Estimates, from a fitted model

Table. ML-estimated thermal conductivity κ [W/(m K)].
NbSnB, 27.7
SrCd₂Bi₂, 1.27
CuAs, 21.6
Ta₀.₂Nb₀.₈Fe₁.₂₃Te₃, 1.53
Ce₃PtAlS₇, 1.19
RbAg₅Te₃, 0.193
SbTe, 1.05
Co₄Si₃O₁₂, 6.9
KSbSeO, 1.12
MgMn₃Cd₃Te₄Se₆, 1.01
OsS1.94Se0.06, 16.6
Na4ZnP2, 2.31
tantalum pentaiodide, 0.69
YSbS₂O, 2.10
Cs₉BiTe₆, 0.427
GaAl₂Sb₃, 16.3
BaZn₂Ge₂O₇, 2.33
Nd₂Si₃As₄Pb₂O₅, 1.98
Mg₃Mn₃Bi₂O₁₂, 1.94
ZnSnP1.4As0.6, 3.67
InGeO₃, 17.0
Se₀.₈₄As₀.₁₆, 1.04
BiRhSe (P213), 3.74
TbHSe₂O₈, 2.29
TbRuN₃, 11.6
Sr(BC)₂, 28.6
TbDyS₃, 1.42
Cd2HgTe3, 1.10
RbLaTi₂O₆, 2.10
YAgSe₂, 1.00
AgSiS₂, 0.86
NiTbIn (F-43m), 13.1